Estimates for ideal, clean interfaces

P-421m BaTe3(100) on P-1 Bi4O7(010) was studied in surrogate r2SCAN+rVV10, where its ideal work of separation equals 0.3 J m⁻².

a Zr(0001) [P6₃/mmc]/SrZn₂P₂(0001) [P-3m1] junction was studied in surrogate r2SCAN+rVV10 (remark: this method failed a lab check: work of separation), where its ideal work of separation equals 2.3 J m⁻².

Within surrogate r2SCAN+rVV10, a TiIr₃(100) [Pm-3m]/Pt(110) [Fm-3m] junction is found to have an ideal work of separation of 5.9 J m⁻².

Within surrogate r2SCAN+rVV10, a W(110) [Pm-3n]/TiS₃(001) [P2₁/m] junction (remark: this method failed a lab check: work of separation) is found to have an ideal work of separation of 3.8 J m⁻².

an Ag₂F(01-11) [P-3m1]/KHgF₃(110) [Pm-3m] junction was studied in surrogate r2SCAN+rVV10 (remark: this method failed a lab check: work of separation), where its ideal work of separation equals 0.9 J m⁻².

a SrTl(110) [Pm-3m]/Ag(111) [Fm-3m] junction was studied in surrogate r2SCAN+rVV10, where its ideal work of separation equals 1.6 J m⁻².

a Zr₂InN(0001) [P6₃/mmc]/FeAl₆(100) [Cmcm] junction was studied in surrogate r2SCAN+rVV10, where its ideal work of separation equals 3.3 J m⁻².

MoB(112) (α-MoB structure) covered by TiAl(101) was studied in surrogate r2SCAN+rVV10 (remark: this method has passed no lab check, and failed one on pairs that react), where its ideal work of separation equals 4.2 J m⁻².

Within surrogate r2SCAN+rVV10, a ThN(100) [Fm-3m]/YGe₃(010) [Cmcm] junction is found to have an ideal work of separation of 2.4 J m⁻².

Pnma Co2Si(100) on Cmmm CdUO4(010) was studied in surrogate r2SCAN+rVV10 (remark: this method failed a lab check: work of separation), where its ideal work of separation equals 2.3 J m⁻².

Within surrogate r2SCAN+rVV10, a DyH₂(111) [Fm-3m]/ZrTe(10-10) [P-6m2] junction is found to have an ideal work of separation of 1.1 J m⁻².

Within surrogate r2SCAN+rVV10, a MoSi₂(110) [I4/mmm]/InSe(0001) [P-6m2] junction (remark: this method failed a lab check: work of separation) is found to have an ideal work of separation of 0.6 J m⁻².

Within surrogate r2SCAN+rVV10, P4/mbm V3B2(100) on Cmcm NiB(110) is found to have an ideal work of separation of 6 J m⁻².

Within surrogate r2SCAN+rVV10, R-3m Bi(0001) on Fm-3m TiC(100) is found to have an ideal work of separation of 0.6 J m⁻².

a BaO(100) [Fm-3m]/Sr₃As₄(110) [Fdd2] junction was studied in surrogate r2SCAN+rVV10, where its ideal work of separation equals 0.5 J m⁻².

Within surrogate r2SCAN+rVV10, an AlTi₄N₃(0001) [P6₃/mmc]/InVO₄(011) [Cmcm] junction (remark: this method failed a lab check: work of separation) is found to have an ideal work of separation of 3.8 J m⁻².